Estimated by a model fitted to DFT

ML-predicted r2SCAN+rVV10 predicts that orthorhombic AgCuS(010)/hexagonal MoS2(0001) has a work of separation of 0.27 J/m².